Estimates, from a fitted model

# ML-estimated C33 [gigapascals]; ML-estimated bulk modulus [GPa]
CuSe0.99S0.01 (P63/mmc, no. 194) is 80, 56
Ce-Sn compound Ce3Sn2 is 79, 51
rubidium nickel iodide RbNiI3 is 35.4, 16
ScLiC3F7 is 42.5, 22
GaAgHgSe2S is 78, 49
lanthanum cerium ruthenium silicide La0.2Ce0.8Ru2Si2 is 169, 120
HoNO4 is 162, 90
Co-Rh-Ta compound Co5Rh2Ta2 is 381, 250
platinum diboride (PtB2) is 470, 270